Rough figures, taken from calculations and perturbed at random

Within approximate HSE06, the La_Al-V_Al complex in alpha-Al2O3 (remark: La_Al–v_Al(-3) may not be converged; La_Al–v_Al can rearrange into a lower defect; v_Al can rearrange into a lower defect) is found to have a fixed-charge binding energy (q = -3) of 0.89 eV.

Within approximate HSE06, a complex of Ca at a Hf site and a Nb_Hf substitution in monoclinic HfO2 is found to have a Fermi-level-dependent binding energy at mid-gap of 0.8 eV.

Within approximate HSE06, a nearest-neighbor pair of yttrium in place of one zirconium atom and carbon replacing an oxygen atom in monoclinic ZrO2 [P21/c] is found to have a binding energy (positive if they attract) (C_O(+1) + Y_Zr(-1) → C_O–Y_Zr(0)) of 0.47 eV.

Within approximate hybrid DFT (HSE06), a S dopant on a C site paired with a vanadium dopant on a Si site in 4H-silicon carbide is found to have a binding energy E_b (energy released on pairing) for (S_{C}-vanadium_{Si})^0 formed from S_{C}^1+ + vanadium_{Si}^1- of 1.8 eV.